Values estimated by a neural network for materials that may not exist (not simulated directly).

We ran ML-r2SCAN with spin–orbit coupling on ZnCa2BaF8 (P2/m) and found that its r²SCAN energy gap with spin-orbit interaction is 6.02 eV.
We ran ML-r2SCAN with spin–orbit coupling on C18H14Cl4N2O6 (P-1) and found that its r²SCAN energy gap with spin-orbit interaction is 2.30 eV.
We ran ML-r2SCAN with spin–orbit coupling on CdB2C2 (Pnnm) and found that its r²SCAN energy gap with spin-orbit interaction is 0.83 eV.
We ran ML-r2SCAN with spin–orbit coupling on olivine-type MgCaGeO4 and found that its r²SCAN energy gap with spin-orbit interaction is 4.41 eV.
When FrNpAsAu2Se7 (P-1) is calculated with ML-r2SCAN with spin–orbit coupling, the r²SCAN energy gap with spin-orbit interaction is 0.74 eV.
When CaLu2TiO6 (R3) is calculated with ML-r2SCAN with spin–orbit coupling, the r²SCAN energy gap with spin-orbit interaction is 3.79 eV.
When Te6BrClO11 (R3) is calculated with ML-r2SCAN with spin–orbit coupling, the r²SCAN energy gap with spin-orbit interaction is 3.22 eV.
We ran ML-r2SCAN with spin–orbit coupling on TlLiPbS2 (C2/m) and found that its r²SCAN energy gap with spin-orbit interaction is 0.84 eV.
We ran ML-r2SCAN with spin–orbit coupling on SnRb2Te3O12 (R-3m) and found that its r²SCAN energy gap with spin-orbit interaction is 1.77 eV.
We ran ML-r2SCAN with spin–orbit coupling on PtCs2Br6 (Fm-3m) and found that its r²SCAN energy gap with spin-orbit interaction is 1.35 eV.
When BaGeMoO6 (P-31c) is calculated with ML-r2SCAN with spin–orbit coupling, the r²SCAN energy gap with spin-orbit interaction is 2.03 eV.
We ran ML-r2SCAN with spin–orbit coupling on KNaHfBr6 (P1) and found that its r²SCAN energy gap with spin-orbit interaction is 3.65 eV.
We ran ML-r2SCAN with spin–orbit coupling on Ba2SiS3 (Cmc2_1) and found that its r²SCAN energy gap with spin-orbit interaction is 1.61 eV.
We ran ML-r2SCAN with spin–orbit coupling on Ba3TeO6 (R-3) and found that its r²SCAN energy gap with spin-orbit interaction is 3.85 eV.
We ran ML-r2SCAN with spin–orbit coupling on C7H11NO3Se (Cc) and found that its r²SCAN energy gap with spin-orbit interaction is 4.56 eV.
When C10H12BrNO3S (P-1) is calculated with ML-r2SCAN with spin–orbit coupling, the r²SCAN energy gap with spin-orbit interaction is 4.07 eV.
When K2CdSbH (P21/m) is calculated with ML-r2SCAN with spin–orbit coupling, the r²SCAN energy gap with spin-orbit interaction is 1.55 eV.
We ran ML-r2SCAN with spin–orbit coupling on PdBr3 (C2/c) and found that its r²SCAN energy gap with spin-orbit interaction is 0.38 eV.
We ran ML-r2SCAN with spin–orbit coupling on Mg2K3F7 (I4/mmm) and found that its r²SCAN energy gap with spin-orbit interaction is 7.77 eV.
When CaOHBr (P6_3mc) is calculated with ML-r2SCAN with spin–orbit coupling, the r²SCAN energy gap with spin-orbit interaction is 5.16 eV.
We ran ML-r2SCAN with spin–orbit coupling on Au2CuF6 (C2/c) and found that its r²SCAN energy gap with spin-orbit interaction is 0.91 eV.
When SnPb5S6 (C2/m) is calculated with ML-r2SCAN with spin–orbit coupling, the r²SCAN energy gap with spin-orbit interaction is 0.04 eV.
We ran ML-r2SCAN with spin–orbit coupling on C14H8N4S6 (P-1) and found that its r²SCAN energy gap with spin-orbit interaction is 1.05 eV.
When S10H10Cl4N4Zn (C2/c) is calculated with ML-r2SCAN with spin–orbit coupling, the r²SCAN energy gap with spin-orbit interaction is 2.80 eV.
We ran ML-r2SCAN with spin–orbit coupling on SnNa2AsH (P2_1/m) and found that its r²SCAN energy gap with spin-orbit interaction is 0.81 eV.
We ran ML-r2SCAN with spin–orbit coupling on Mg5Rb3K5Fr2Br8Cl12 (P2_1/c) and found that its r²SCAN energy gap with spin-orbit interaction is 4.91 eV.
When BaTl2Cl8 (C2/m) is calculated with ML-r2SCAN with spin–orbit coupling, the r²SCAN energy gap with spin-orbit interaction is 2.35 eV.
When C3H6ON3S2 (P2_1/c) is calculated with ML-r2SCAN with spin–orbit coupling, the r²SCAN energy gap with spin-orbit interaction is 3.41 eV.
When OBr3 (C2/c) is calculated with ML-r2SCAN with spin–orbit coupling, the r²SCAN energy gap with spin-orbit interaction is 1.14 eV.
When ScCa3P3 (P2_1/c) is calculated with ML-r2SCAN with spin–orbit coupling, the r²SCAN energy gap with spin-orbit interaction is 1.91 eV.
We ran ML-r2SCAN with spin–orbit coupling on SiAl3Te4 (P6_3mc) and found that its r²SCAN energy gap with spin-orbit interaction is 1.04 eV.
When Tl3Nb9LuCsSe2O30 (P-1) is calculated with ML-r2SCAN with spin–orbit coupling, the r²SCAN energy gap with spin-orbit interaction is 2.89 eV.